A machine-learned model estimated all of the following values to approximate the stated functional; they are not calculations or measurements. Some random noise has been added.

At the estimated HSE06 level, the binding energy (positive if they attract) (between neutral defects) for the scandium-antimony pair (Sc_B–Sb_B) in zinc-blende boron nitride is about 0.1 eV.
Going by estimated HSE06, the binding energy of the complex (isolated defects minus complex) for neutral defects for a pair made of a Ru substitutional on Si and a Te substitutional on O in tetragonal ZrSiO₄ (I4₁/amd) should be 2.5 eV.
Note on a defect pair of substitutional Mn and substitutional Zr in diamond (C): Eb (positive means attraction) for neutral defects with estimated HSE06 is 2.21 eV.
In this work, the binding energy E_b for neutral pair from neutral constituents (energy cost of separating the pair) for Si on N's site next to Zn on Al's site in wurtzite AlN (P63mc) at the estimated HSE06 level is about 2.2 eV.
In estimated HSE06, the binding energy for neutral pair from neutral constituents (positive = bound) associated with Sn on Zr's site next to interstitial Ti in monoclinic ZrO2 (P21/c) is 1.6 eV.
Estimated HSE06 association energy for neutral defects (positive means attraction) for a selenium substitutional on phosphorus adjacent to cobalt in an interstitial position in indium(III) phosphide: 0.2 eV.
The estimated HSE06 number for the pairwise binding energy of the nearest-neighbour configuration of an adsorbed chlorine atom and the silver-on-Mo substitution in monolayer MoSe2 (remark: all defects neutral) is 1.26 eV.
For the binding energy E$_{b}$ (energy released on pairing) for neutral pair from neutral constituents of the complex formed by a tantalum interstitial defect and an oxygen interstitial defect in CuAu-I ordered In$_{0.5}$Ga$_{0.5}$As (an ordered alloy), estimated HSE06 yields 1.7 eV.
Within the estimated HSE06 approximation, the binding energy Eb (> 0 is attractive) for neutral defects for the Mo_{i}-Au_{i} associate in C-type yttria takes the value about 3.4 eV.
